# Machine-learning estimates for known or invented materials

| Formula | Functional | Remark | Ec − EF at the interface [eV] |
|---|---|---|---|
| monolayer h-BN on ZrC(100) | ML-r2SCAN+rVV10 with HSE06 band edges | this method failed a lab check | 2.40 |